Estimates for ideal, clean interfaces

Formula  Method  Remark  Work of separation [J m-2]
Li(100) (Im-3m) with a Cu<sub>3</sub>Al(100) (Pmmn) overlayer  ML-r²SCAN+rVV10  -  1.76
R-3m AgScO2(01-12) on I-42d AgInSe2(101)  ML-r²SCAN+rVV10  -  0.88
Ti<sub>2</sub>GaC(0001) (P6<sub>3</sub>/mmc) with a TiC(100) (Fm-3m) overlayer  ML-r²SCAN+rVV10  -  4.08
CdZnTe<sub>2</sub>(001) (P-4m2) [zincblende (100)] with a Sr<sub>3</sub>Ti<sub>2</sub>O<sub>7</sub>(001) (I4/mmm) overlayer  ML-r²SCAN+rVV10  -  0.62
Ti<sub>4</sub>O<sub>5</sub>(001) (I4/m) with a V(100) (Im-3m) overlayer  ML-r²SCAN+rVV10  -  2.8
Pm-3m RuAl(110) on Pnma IrGe(001)  ML-r²SCAN+rVV10  -  3.28
AuI(001) (P4<sub>2</sub>/ncm) with a Ba<sub>2</sub>SnO<sub>4</sub>(001) (I4/mmm) overlayer  ML-r²SCAN+rVV10  -  0.38
GeS(100) (Pnma) with a NdTe(100) (Fm-3m) overlayer  ML-r²SCAN+rVV10  this method failed a lab check: work of separation  0.74
Nb(110) coating on CaWO<sub>4</sub>(112)  ML-r²SCAN+rVV10  this method failed a lab check: a work of adhesion's change between two substrates  1.53
Pm-3m SrHg(100) on Fm-3m ZrN(100)  ML-r²SCAN+rVV10  -  1.27
P6/mmm LaCu2(0001) on Pnnm NiSb2(010)  ML-r²SCAN+rVV10  -  2.11
ThTe(111) (Pm-3m) with a Mg(0001) (P6<sub>3</sub>/mmc) overlayer  ML-r²SCAN+rVV10  -  1.47